A fitted model's guesses:

tetragonal PbAcO2Br in I4mm, #107 | ML-r²SCAN+rVV10 | predicted bandgap 3.03 eV
monoclinic LaTa3O9 in C2/m, #12 | ML-r2SCAN meta-GGA | average linear thermal expansivity at T = 300 K 5.0 ppm/°C
amorphous Al47Ta33Zr16Ti4 oxide | ML-r²SCAN with HSE06's shift (remark: a learned potential made the glass; this method failed a lab check) | predicted Tauc gap 4.72 eV
Sc2ZrAlC in P4/mmm | ML-r²SCAN, quasi-harmonic to first order | r²SCAN orientation-averaged coefficient of linear thermal expansion at 300 K 7.0 ppm/°C